Surrogate-model predictions

ML-estimated r²SCAN+rVV10 gives hexagonal TaSi$_2$ (10$\bar{1}$0) grown on orthorhombic AuSn$_4$ (010) a work of separation W$_{sep}$ of 2 J/m².